Rough figures, taken from calculations and perturbed at random

Within approximate HSE06, the zinc–vacancy pair (ZnSi–VSi) in Si is found to have a transition level below conduction band (0/-1) of 0.42 eV.
A magnesium dopant on a boron site neighboring an oxygen dopant on a nitrogen site (MgB–ON) in cubic BN was studied in approximate HSE06 (remark: at or just beyond a band edge in HSE06), where its transition level above valence band (0/-2) equals 5.2 eV.
Within approximate HSE06, a nitrogen dopant on an arsenic site neighboring a tin dopant on a gallium site (NAs–SnGa) in GaAs is found to have a binding energy (positive if they attract) (N_As(0) + Sn_Ga(+1) → N_As–Sn_Ga(+1)) of -0.4 eV.
Interstitial tin diffusion in garnet Y3Al5O12 (q = +4) was studied in approximate r²SCAN (remark: r2SCAN's barrier changed by -0.30 eV from the smaller supercell to the larger, so it may not be converged in the cell's size; In r2SCAN a form with the displaced host atom further from the guest, or the host further rearranged, lies up to 0.2 eV below the lowest compact form), where its migration barrier (in all three dimensions) equals 2.05 eV.
Within approximate HSE06, a strontium dopant on a lanthanum site neighboring an interstitial hydrogen atom (Sr_La–H_i) in rhombohedral LaAlO3 is found to have a transition level above valence band (0/-2) of 4.93 eV.
Within approximate HSE06, a nitrogen dopant on a phosphorus site neighboring a silicon dopant on an indium site (NP–SiIn) in InP is found to have a binding energy (positive if they attract) (Fermi level at mid-gap) of -0.03 eV.
Al on Ga's site next to Ca on Ga's site in wurtzite GaN (space group P63mc) was studied in approximate HSE06, where its binding energy (positive if they attract) (between neutral defects) equals 0.81 eV.
Within approximate HSE06, Zn on Ga's site next to a vacancy of Ga in zinc-blende GaSb (space group F-43m) (remark: the host may rearrange around Zn_Ga–v_Ga(0)) is found to have a transition level above valence band (0/-2) of 0.23 eV.
Al on Mg's site next to interstitial H in MgO (space group Fm-3m) was studied in approximate HSE06, where its binding energy (positive if they attract) (between neutral defects) equals 2.92 eV.
A lanthanum dopant on a hafnium site neighboring a tantalum dopant on a hafnium site (LaHf–TaHf) in polar orthorhombic HfO2 (space group Pca2_1, No. 29) was studied in approximate HSE06, where its binding energy (positive if they attract) (La_Hf(0) + Ta_Hf(+1) → La_Hf–Ta_Hf(+1)) equals 0.13 eV.
Cr migration by the interstitial mechanism in SnO (space group P4/nmm) (tetragonal, charge 0, unpaired electrons: 2) was studied in approximate HSE06 (remark: At the lowest form or the saddle a carrier is only weakly bound, and spreads over much of the supercell; If the spin changes on the way, to 4 unpaired electrons, the barrier in r2SCAN in the smaller cell could be as low as 1.52 eV), where its migration barrier (within the (0 0 1) plane) equals 2.17 eV.
A germanium dopant on a zirconium site neighboring an oxygen vacancy (GeZr–VO) in monoclinic ZrO2 (space group P2_1/c, No. 14) was studied in approximate HSE06, where its binding energy (positive if they attract) (Fermi level at the conduction band's bottom) equals 0.87 eV.